Estimated by a model fitted to DFT

Compound, Functional, Remark, Work of separation [J/m²]
Re(0001) on a Ta-terminated ε-TaN-structured TaN(0001) substrate, ML-r2SCAN+rVV10, "this method has passed no lab check, and failed one on pairs that react", 6.02
NbN(10-10) [P-6m2]/Cs2Se3(010) [Cmc21], ML-r2SCAN+rVV10, this method failed a lab check: work of separation, 0.48
Pd(001) on a BaWO4(101) substrate, ML-r2SCAN+rVV10, this method failed a lab check: a work of adhesion's change between two substrates, 0.72
Fm-3m TaN(100) on Pnma Ru2Si(001), ML-r2SCAN+rVV10, -, 3.46
Fm-3m Pd(100) on Pnma MoGe2(101), ML-r2SCAN+rVV10, -, 3.87
SmRh(110) [Pm-3m]/Nb2Se(001) [C2/m], ML-r2SCAN+rVV10, -, 1.93
ZnAs(010) [Pbca]/LaRhO3(001) [Pnma], ML-r2SCAN+rVV10, -, 1.68
P63/mmc Nb2GaC(0001) on Cmcm BaPdS2(110), ML-r2SCAN+rVV10, this method failed a lab check: work of separation, 3.28
Ir3Ge7(100) [Im-3m]/CuAl(001) [C2/m], ML-r2SCAN+rVV10, -, 2.75
Sr(001) on a MoSi2(001) substrate, ML-r2SCAN+rVV10, "this method has passed no lab check, and failed one on pairs that react", 2.08
Pt(001) on a ZrN(110) substrate, ML-r2SCAN+rVV10, "this method has passed no lab check, and failed one on pairs that react", 4.69
BeAl2O4(010) [Pnma]/AlSb(110) [F-43m], ML-r2SCAN+rVV10, -, 0.59
ScRh3(110) [Pm-3m]/ScVO4(101) [I41/amd], ML-r2SCAN+rVV10, this method failed a lab check: work of separation, 1.96
Mg(10-11) [P63/mmc]/ZrSiS(001) [P4/nmm], ML-r2SCAN+rVV10, -, 0.97
ScAs(100) [Fm-3m]/Sc5Ge3(10-10) [P63/mcm], ML-r2SCAN+rVV10, -, 1.96
PbTi3O7(001) [P21/m]/MoO3(100) [Pnma], ML-r2SCAN+rVV10, -, 0.25